ML estimates for possibly hypothetical materials.

At the ML-r²SCAN+rVV10 level, BiPt₂Y₂ (P4/mbm) shows a CIELAB lightness of 78.9.

According to ML-r²SCAN, GaCrCoTi (F4̄3m) has a CIELAB lightness of 77.7.

According to ML-r²SCAN, RuMg₂Sc₃ (P4/mmm) has a CIELAB lightness of 78.3.

At the ML-r²SCAN level, ZrCu₂Li₂Se₄ (C2/m) shows a CIELAB lightness of 64.4.

At the ML-r²SCAN level, AgAuSe2 (P21/c) shows a CIELAB lightness of 71.7.

At the ML-r²SCAN level, Zn₂NiSrSi (Imm2) shows a CIELAB lightness of 78.2.

According to ML-r²SCAN, Zr2Co5Pt (Pbam) has a CIELAB lightness of 82.2.

According to ML-r²SCAN+rVV10, Pd₃Hg₃PuF₁₈ (P6₃mc) has a CIELAB lightness of 42.5.

At the ML-r²SCAN level, FrInPb (P4/nmm) shows a CIELAB lightness of 75.8.

According to ML-r²SCAN, ReB₄ (P6₃/mmc) has a CIELAB lightness of 68.3.

According to ML-r²SCAN, Ga5Pt4Zn (Pmc21) has a CIELAB lightness of 78.2.

According to ML-r²SCAN+rVV10, SnRhRuNb (Pm) has a CIELAB lightness of 79.6.

According to ML-r²SCAN, SnVLaSr (P3m1) has a CIELAB lightness of 74.3.

At the ML-r²SCAN level, Fe₄Sr₂Ca (Immm) shows a CIELAB lightness of 75.1.

At the ML-r²SCAN level, Ba₄CaInSi₈Ir₈ (Cmcm) shows a CIELAB lightness of 71.2.

According to ML-r²SCAN, Pt₄Hg₃AlNbTi (Pmmm) has a CIELAB lightness of 80.0.